This document contains no calculations or measurements, only machine-learned estimates of what each named method would give. Some random noise has been added.

According to ML-predicted r2SCAN meta-GGA, the bulk-to-interface segregation energy for an extra Zr atom between lattice sites at the lanthanum monoselenide/SiGe(001) interface (remark: an idealized interface) equals about -2.20 eV.
Question: For N on a host lattice site located at the silicon(110)/Pt$_{7}$Cu boundary (remark: an idealized interface), what is the interfacial segregation energy (energy at the preferred interface site, taking the semiconductor interior as zero) in ML-predicted r2SCAN meta-GGA? Answer: -3.32 eV.
ML-predicted r2SCAN meta-GGA predicts the minimum segregation energy (interface minus semiconductor interior, at the most favourable site) for a substitutional Sb atom at the interface between tungsten and germanium(001) (remark: an idealized interface) to be -1.3 eV.
Method: ML-predicted r2SCAN meta-GGA; property: interfacial dopant segregation energy; structure: the W interstitial placed at the niobium disilicide (CrSi2 type)-on-SiGe(110) interface (remark: an idealized interface); value: about -3.65 eV.
Result for an interface between IrSn (relaxed from COD 1522618) and silicon(001) containing substitutional As (remark: an idealized interface), ML-predicted r2SCAN meta-GGA level, interfacial segregation energy: about -0.9 eV.
For a system consisting of substitutional Sn at the plane of contact between Zr$_{3}$Cu$_{4}$Si$_{2}$ (relaxed from COD 1539121) and silicon(110) (remark: an idealized interface), the ML-predicted r2SCAN meta-GGA best-site segregation energy is about -0.5 eV.
As for a-Y$_{0.8}$Sr$_{0.2}$O$_{1.4}$ on silicon(001) with interstitial H at the interface (remark: an idealized interface; a learned potential made the glass), the interface segregation energy (lowest-energy interface site minus semiconductor bulk site) with ML-predicted r2SCAN meta-GGA comes out at -0.22 eV.
